Surrogate-model predictions for possibly hypothetical materials (not simulated directly):

ML-r2SCAN+rVV10 with HSE06 band edges run on Pm-3m AuZn(100) on F-43m ZnSe(100) (remark: this method failed a lab check) finished: n-type barrier height = 1.08 eV
ML-r2SCAN+rVV10 with HSE06 band edges run on Fm-3m Au(111) on F-43m BAs(110) (remark: this method failed a lab check) finished: n-type barrier height = 1.34 eV
ML-r2SCAN+rVV10 with HSE06 band edges run on Pm-3m LaPd3(111)/C2/m MgV2O6(001) stack (remark: this method failed a lab check) finished: n-type barrier height = 0.59 eV
ML-r2SCAN+rVV10 with HSE06 band edges run on Cmcm ZrSi2(010) on C2221 Y3TaO7(110) (remark: this method failed a lab check) finished: n-type barrier height = 0.86 eV
ML-r2SCAN+rVV10 with HSE06 band edges run on R-3m Sb(0001)/Pnma SrIn2O4(001) stack (remark: this method failed a lab check) finished: n-type barrier height = 0.48 eV
ML-r2SCAN+rVV10 with HSE06 band edges run on Pm-3m NbIr3(100)/Pnma CsPbBr3(010) stack (remark: this method failed a lab check) finished: n-type barrier height = 1.10 eV
ML-r2SCAN+rVV10 with HSE06 band edges run on Cmcm Zr3AlN(001)/Fm-3m Cs2PtCl6(100) stack, coincidence cell 2 (remark: this method failed a lab check) finished: n-type barrier height = 1.01 eV
ML-r2SCAN+rVV10 with HSE06 band edges run on Pnnm CuSe2(010)/Pa-3 MgTe2(100) stack (remark: this method failed a lab check) finished: n-type barrier height = 1.30 eV
ML-r2SCAN+rVV10 with HSE06 band edges run on Cmcm Y3Ge4(001) on F-43m GaSb(111)B, fit 4 (remark: this method failed a lab check) finished: n-type barrier height = 0.62 eV
ML-r2SCAN+rVV10 with HSE06 band edges run on P42/mnm IrO2(110) on I4/mmm Ba2HfS4(001) (remark: this method failed a lab check) finished: n-type barrier height = 0.08 eV
ML-r2SCAN+rVV10 with HSE06 band edges run on Fm-3m VN(100)/C2/c Bi2Se3O10(110) stack (remark: this method failed a lab check) finished: n-type barrier height = 0.89 eV
ML-r2SCAN+rVV10 with HSE06 band edges run on Fm-3m Rh(110)/Fm-3m CdO(100) stack (remark: this method failed a lab check) finished: n-type barrier height = -0.88 eV
ML-r2SCAN+rVV10 with HSE06 band edges run on Pnma Ru4Si3(001)/Cmcm Gd3NbO7(010) stack (remark: this method failed a lab check; 4f levels left out) finished: n-type barrier height = 1.44 eV
ML-r2SCAN+rVV10 with HSE06 band edges run on Fd-3m YNi2(111)/Pmc21 InGaN2(010) [wurtzite (10-10)] stack, coincidence cell 3 (remark: this method failed a lab check) finished: n-type barrier height = 0.00 eV
ML-r2SCAN+rVV10 with HSE06 band edges run on Pbcn W2C(010) on I-42d CuAlSe2(101) (remark: this method failed a lab check) finished: n-type barrier height = 1.17 eV
ML-r2SCAN+rVV10 with HSE06 band edges run on Fm-3m HfN(100)/I41/a BaMoO4(001) stack (remark: this method failed a lab check) finished: n-type barrier height = 0.51 eV
ML-r2SCAN+rVV10 with HSE06 band edges run on Cmcm Pd3S(110)/P63/m Sr3GaN3(0001) stack (remark: this method failed a lab check) finished: n-type barrier height = 0.07 eV
ML-r2SCAN+rVV10 with HSE06 band edges run on Fd-3m LaMg2(100) on F-43m ZnS(110) (remark: this method failed a lab check) finished: n-type barrier height = 1.12 eV
ML-r2SCAN+rVV10 with HSE06 band edges run on Im-3m Cr(110)/Fm-3m KF(100) stack (remark: this method failed a lab check) finished: n-type barrier height = 2.36 eV
ML-r2SCAN+rVV10 with HSE06 band edges run on P-6m2 WN(0001) on Pnma Ca2GeO4(010) (remark: this method failed a lab check) finished: n-type barrier height = 0.97 eV
ML-r2SCAN+rVV10 with HSE06 band edges run on I4/mmm MoSi2(001)/Fm-3m BaF2(111) stack (remark: this method failed a lab check) finished: n-type barrier height = 2.64 eV
ML-r2SCAN+rVV10 with HSE06 band edges run on R-3m PdCoO2(01-12)/R-3m YOF(0001) stack (remark: this method failed a lab check) finished: n-type barrier height = 3.63 eV
ML-r2SCAN+rVV10 with HSE06 band edges run on Fm-3m Pd(111)/P63/mmc MoS2(0001) stack (remark: this method failed a lab check) finished: n-type barrier height = 0.76 eV
ML-r2SCAN+rVV10 with HSE06 band edges run on R-3m Bi(01-12)/Fm-3m SrCl2(111) stack (remark: this method failed a lab check) finished: n-type barrier height = 2.65 eV